All values below are estimates from a machine-learned model of what the named method would give, not calculations or measurements. Some random noise has been added.

The table lists the ML-predicted r²SCAN best-site segregation energy for an interstitial Mn atom at the buried interface of a-Al0.9Mg0.1O1.45-covered SiGe(001) (remark: an idealized interface; a learned potential made the glass) as 0.0 eV.
In the case of one Al atom in an interstitial position in the interfacial region of La2Ni3 (relaxed from COD 1540869)/Ge(110) (remark: an idealized interface), the bulk-to-interface segregation energy from ML-predicted r²SCAN is about -2.6 eV.
The segregation energy (final minus initial energy as the dopant leaves the semiconductor interior for the best interface site) for Cl at an interstitial site at the boundary between Si(001) and a film of Y (remark: an idealized interface), according to ML-predicted r²SCAN, is -6.3 eV.
The ML-predicted r²SCAN result for the energy of segregation (dopant at the optimal interface site minus dopant in the semiconductor) of the Pb/Si(001) interface with interstitial Al (remark: an idealized interface) is -1.98 eV.
This section concerns one Ti atom in an interstitial position placed at the NbAu2-on-Si(111) interface (remark: an idealized interface), whose bulk-to-interface segregation energy in ML-predicted r²SCAN is -0.5 eV.
ML-predicted r²SCAN predicts the interface segregation energy for one C atom in an interstitial position at the boundary between SiGe(110) and a film of CoSi (remark: an idealized interface) to be -2.43 eV.
In the case of a substitutional Ge atom at the interface that Si(001) forms with Cr3Si (remark: an idealized interface), the best-site segregation energy (interface minus semiconductor interior) from ML-predicted r²SCAN is 0.37 eV.
For one Ti atom in an interstitial position at the plane of contact between YPt3 and Ge(110) (remark: an idealized interface), we find the ML-predicted r²SCAN solute segregation energy (energy with the dopant at its preferred interface site less that with it in the semiconductor) to be -1.5 eV.
Density functional theory with ML-predicted r²SCAN puts the dopant segregation energy for Ir (fcc) on Ge(001) with the Be_Ge substitutional defect at the interface (remark: an idealized interface) at -1.01 eV.
Checked the ML-predicted r²SCAN interfacial dopant segregation energy for an extra Ti atom between lattice sites where Ir2Si meets Ge(110) (remark: an idealized interface) and got -3.4 eV.
